Estimates from a network trained on simulations for materials that may not exist:

We ran ML-r2SCAN on Ti3Pd2Y2 (space group C2/m) and found that its lowest principal unscreened plasma frequency is 1.7 eV. We ran ML-r²SCAN+rVV10 on CsLuCdTe3 (space group Cmcm) (at 300 K) and found that its thermal-conductivity-weighted median phonon group velocity is 1.3 km s⁻¹.